A fitted model's guesses for real and hypothetical materials (not simulated directly).

Calculations on a Sr0.5Ca0.5Zr0.5Ti0.5O3/KxNa1−xSbO3 (x = 0.5) heterostructure (substrate: Sr0.5Pb0.5TiO3(001)) with an ML model of a dielectric-dependent hybrid with spin–orbit coupling (remark: this method failed a lab check) yield a valence band step from the second layer to the first layer of 0.44 eV.
Calculations on PbHf0.5Sn0.5O3/PbHf0.25Sn0.75O3 on Y0.5Bi0.5Al0.5Lu0.5O3(001) with an ML model of a dielectric-dependent hybrid with spin–orbit coupling (remark: this method failed a lab check) yield a valence band step from the second layer to the first layer of 0.11 eV.